Surrogate-model predictions

We ran estimated r²SCAN+rVV10 on an orthorhombic SrNbO3(010)/orthorhombic strontium zirconate (001) junction (remark: this method failed a lab check: work of separation) and found that its work of separation W_sep is 1.5 J/m².

When a hexagonal holmium(10-10)/monoclinic Pd5B2(100) junction is calculated with estimated r²SCAN+rVV10, the work of separation W_sep is 3.86 J/m².